Machine-learning estimates for possibly hypothetical materials:

We ran ML-DFT (r2SCAN) on Al2Au2Pt2TiZn (P-4m2) and found that its ω_p is 4.89 eV.
When I2K4NdO10P3 (P3) is calculated with ML-DFT (r2SCAN) (remark: without LO-TO splitting), the top zone-centre optical mode is 1205 cm-1.